Estimates, from a fitted model

Table. ML-estimated band gap [eV].
CaCu2SiS4: 3.06
CsSn0.1Ge0.9Br3: 2.36
Cs2Cd3I7.2Br0.8: 3.19
Ca5MnGeSO7: 3.09
Zn0.96Cd0.04AgPS4: 2.76
La0.75Y0.25Cu0.4Te2: 0.43
Al1.08B0.92S3: 3.62
SrB2Sn3O10: 4.09
YBiW2O9: 3.27
NaAlS1.5Se0.5: 3.85
Cs2ZrBr2Cl4: 4.05
RbErTe1.8S0.2O6: 3.77
LaMg3P3: 1.12
Ca0.6BiPb0.4ClO2: 2.96
Bi0.9In0.1TeBr: 0.75
CaZnTeO: 2.78
ZnB2O4 (zinc metaborate): 6.36
TlHg2Se: 0.71
Al0.9In0.1N: 4.96
orthorhombic BaCeRbS3 (space group Pnma): 2.60
Pb0.91Sn0.09Se: 0.12
K3LiTiS4: 2.92
Na0.5Rb0.5DySe2: 2.88
cubic Ge0.96Mg0.04 (space group Fd-3m): 0.66